Surrogate-model predictions

When the -1 state of Sn substituting Ga and migrating via a Ga vacancy in GaSb (zinc-blende) is calculated with estimated HSE06, the long-range migration barrier is 1.8 eV.
When vacancy-mediated Co_C (V_C partner) carrying total charge -1 in C (diamond-cubic) is calculated with ML-predicted r2SCAN, the migration enthalpy is 7.24 eV.
We ran estimated HSE06 on Na at an interstitial site with an extra Ni atom between lattice sites as its nearest neighbour in cubic Y2O3 (Ia-3) and found that its binding energy (positive if they attract) (Na_i(+1) + Ni_i(+3) → Na_i–Ni_i(+4)) is -0.82 eV.
When W on Hf's site next to interstitial Cr in o-HfO2 (Pca21) is calculated with ML-HSE06, the binding energy (positive if they attract) (W_Hf(+2) + Cr_i(+4) → W_Hf–Cr_i(+6)) is -0.96 eV.
We ran estimated HSE06 on Ru on Si's site next to interstitial H in 4H-SiC (remark: shallow levels aren't counted) and found that its transition level below conduction band (+1/0) is 1.52 eV.
When the Ag-on-Ti substitution and Si occupying one Ti site on neighbouring sites in anatase TiO2 is calculated with estimated HSE06 (remark: shallow levels aren't counted), the ε(-1/-3) − E_V is 1.75 eV.
When vanadium diffusing interstitially in monoclinic IGZO (P2/m, monoclinic) (ordered crystalline, q = +3) is calculated with estimated r2SCAN, the migration barrier is 1.1 eV.
When a vacancy on the O sublattice as a nearest neighbour of the Cl_O substitutional defect in wurtzite BeO is calculated with ML-predicted HSE06, the binding energy (positive if they attract) (Cl_O(+1) + v_O(-2) → Cl_O–v_O(-1)) is 2.89 eV.
We ran ML-HSE06 on the 1NN complex of the Li-on-Al substitution with the Na-on-Al substitution in α-Al2O3 and found that its binding energy (positive if they attract) (Li_Al(0) + Na_Al(0) → Li_Al–Na_Al(0)) is 1.8 eV.
We ran ML-estimated HSE06 on Ta in interstitial configuration with charge +3 in Si (diamond-cubic) and found that its migration enthalpy is 1.79 eV.
When substitutional Ta on the Zr sublattice paired with interstitial H in HfZrO4 (Pc) (an ordered alloy) is calculated with surrogate HSE06 (remark: shallow levels aren't counted), the ε(-2/-3) − E_V is 5.31 eV.
We ran surrogate HSE06 on C at an O site next to a K atom at an interstitial site in bixbyite In2O3 (remark: shallow levels aren't counted) and found that its transition level above valence band (+1/0) is 2.55 eV.
We ran surrogate HSE06 on Sb on In's site next to a vacancy of In in CuAu-I ordered InGaAs2 (P-4m2) (an ordered alloy) and found that its binding energy of the complex formed via Sb_In(+2) + v_In(-2) → Sb_In–v_In(0) is 1.21 eV.
When an interstitial Cl atom directly beside the Mn_Al substitutional defect in wurtzite AlN is calculated with ML-predicted HSE06 (remark: shallow levels aren't counted), the thermodynamic charge transition level (+1/0) from the valence band is 1.8 eV.
We ran ML-HSE06 on the C_F substitutional defect with a single C interstitial as its nearest neighbour in CaF2 (Fm-3m) and found that its binding energy of the pair in charge state +5 is 1.17 eV.
We ran ML-predicted HSE06 on a complex of Cl at an interstitial site and a substitutional vanadium dopant in diamond-cubic Ge and found that its association energy for Fermi level at the conduction band minimum (energy released on pairing) is 1.18 eV.
We ran ML-predicted HSE06 on a vacancy of Mg next to interstitial K in MgO (Fm-3m) and found that its binding energy (positive if they attract) (v_Mg(-2) + K_i(+1) → v_Mg–K_i(-1)) is 2.09 eV.
When the nearest-neighbour configuration of one Se atom in place of a host O atom and one O atom in an interstitial position in beta-Ga2O3 (C2/m) is calculated with ML-HSE06, the binding energy (positive if they attract) (Se_O(0) + O_i(0) → Se_O–O_i(0)) is 0.38 eV.
We ran ML-HSE06 on a complex of selenium substituting for oxygen and an extra, interstitial chlorine atom in zircon-type ZrSiO4 and found that its pair binding energy at total charge +2 is 0.24 eV.
When the Te_O-V_Si complex in Si2N2O (Cmc21) is calculated with ML-estimated HSE06, the binding energy (positive if they attract) (Fermi level at mid-gap) is 5.15 eV.
We ran ML-HSE06 on Zn occupying one Al site and interstitial C on neighbouring sites in rhombohedral LaAlO3 (remark: shallow levels aren't counted) and found that its +3/0 thermodynamic level (from VBM) is 2.54 eV.
We ran ML-predicted r2SCAN on the Hf_Zr–V_Zr complex with charge -4 in tetragonal ZrO2 and found that its migration barrier is 3.36 eV.
We ran ML-estimated HSE06 on the Al_Zn-Cu_i complex in wurtzite ZnO (P63mc) and found that its complex binding energy for total charge +3 is -1.14 eV.
We ran surrogate HSE06 on the O_i defect with a single Ag atom replacing Si as its nearest neighbour in alpha-quartz SiO2 (remark: shallow levels aren't counted) and found that its +1/0 thermodynamic level (from VBM) is 1.26 eV.